These calculated values have been blurred a little, so none is exact.

The approximate PBE0 data give the trap level E_t − E_v (+2/+1) for C on O's site next to C on Si's site in α-quartz SiO2 (P3221) as 1.3 eV.
Note on the V(O)–F(O) center in monoclinic hafnium oxide: trap depth E_c − E_t (+2/+1) with approximate DFT-HSE06 is about 2.29 eV.
Density functional theory with approximate DFT-HSE06 puts the migration barrier along [0 1 0] for migration of the Ta interstitial in ordered crystalline IGZO (+5 charge state) (remark: The r2SCAN search in the smaller supercell gave a path whose top lies 0.4 eV above this path's highest saddle in that same cell; In r2SCAN a form with the displaced host atom further from the guest, or the host further rearranged, lies up to 1.2 eV below the lowest compact form) at 1.99 eV.
Evaluating the segregation energy from bulk GaN for Al₀.₂₅Ga₀.₇₅N on GaN(0001) with Cu incorporated interstitially at the interface (2.85 x 10^14 cm^-2) with approximate DFT-HSE06 gives about -0.1 eV.
Approximate DFT-HSE06 partitioning energy (bulk Ge minus bulk Si₀.₂₅Ge₀.₇₅) for Cu as an interstitial at the interface of Ge on Si0.25Ge0.75(001) (1.59×10¹⁴ per cm²) (remark: another sort of site lies lower; the alloy is an ordered stand-in): about 0.1 eV.
Going by approximate DFT-r2SCAN, the E_b (F(O)⁺¹ + V(La)⁰ -> (F(O)–V(La))⁺¹, energy cost of separating the pair) for F on O's site next to a vacancy of La in hexagonal La2O3 (P-3m1) (remark: the host may rearrange around F_O–v_La(+1); F_O–v_La can rearrange into a lower defect; the host may rearrange around v_La(0)) should be about 0.40 eV.
The approximate DFT-r2SCAN data give the trap level E_t − E_v (+1/0) for the V(C)–Ge(C) center in diamond (carbon) as 0.36 eV.
Approximate DFT-HSE06 trap depth E_c − E_t (-3/-4) for Be on Al's site next to a vacancy of Al in wurtzite AlN (P63mc) (remark: Be_Al–v_Al(-4) may not be converged; Be_Al–v_Al can rearrange into a lower defect): 1.04 eV.
If approximate r2SCAN+rVV10 with HSE06 band edges is used for SiC(110) (F4̄3m) deposited on cuprite Cu₂O(110), the resulting ΔE_v (film relative to the substrate) is about -0.30 eV.
